{"formula": "Sc4TiNi5", "sg": "No. 160", "xc": "ML-DFT (r2SCAN)", "bulk resistivity at room temperature [μΩ cm]": 28.6}